These calculated values have been blurred a little, so none is exact.

The approximate r2SCAN data give the segregation energy at the deepest site for Ru in Rh at 550 K as about 0.3 eV.
For the segregation energy at the deepest site of Sc in the Pd matrix (T = 900 K), approximate r2SCAN yields 0.02 eV.
The predicted segregation energy at the deepest site for Bi in Rh at 450 K, using approximate r2SCAN, is -1.10 eV.
For Pb in an hcp Co matrix (T = 850 K), the segregation energy at the deepest site expected from approximate r2SCAN is about -0.9 eV.
In the case of Li in Cu at 800 K, the segregation energy at the deepest site from approximate r2SCAN is about -0.3 eV.
Result for Al in the Ni matrix (T = 650 K), approximate r2SCAN level, segregation energy at the deepest site: 0.17 eV.
For the segregation energy at the deepest site of Ru in the Rh matrix (T = 550 K), approximate r2SCAN yields -0.2 eV.
